formula  symmetry  method  result
C14H18ClF2NO3  P2_1  ML-r2SCAN+rVV10 shifted to the HSE06 gap  refractive index at long wavelengths 1.6
Nb3Pr2Si3  Ibam  ML-r²SCAN  volume 21 Å³/atom